| Crystal | Symmetry | Theory | Result |
|---|---|---|---|
| P4Br7ClF4 | C2, #5 | ML-r2SCAN meta-GGA | widest phonon gap 202 cm-1 |
| Zr4H4Br3ClO4 | P-1, #2 | ML-r2SCAN+rVV10 | cohesive energy with spin-orbit coupling 5.25 eV/atom |
| La6Cu5Ga | Cmmm, #65 | ML-r2SCAN meta-GGA | resistivity times mean free path 16.7 ×10⁻¹⁶ Ω m² |
| Nd6O | Cmcm, #63 | ML-r2SCAN meta-GGA | hole polaron binding 28 meV |
| SrAs | R3c, #161 | ML-r2SCAN+rVV10 shifted to the HSE06 gap | onset of direct absorption at 1 per μm 1.66 eV |
| CsCoAsSe4 | R-3, #148 | ML-r2SCAN+U shifted to the HSE06 gap | birefringence at 589 nm 0.81 |
| ZnMnIn4Se8 | P-4, #81 | ML-r2SCAN+rVV10 | transverse sound speed 1.84 km/s |
| Al2NbVTe6 | P-1, #2 | ML-r2SCAN meta-GGA | estimated least direct gap slope with log volume 0.63 eV |